# Predictions of a model fitted to DFT (not calculations)

Crystal  Space group  Method  Density of states at the Fermi level [per eV per atom]
NiPd5In6  Immm  ML-DFT-r2SCAN  0.33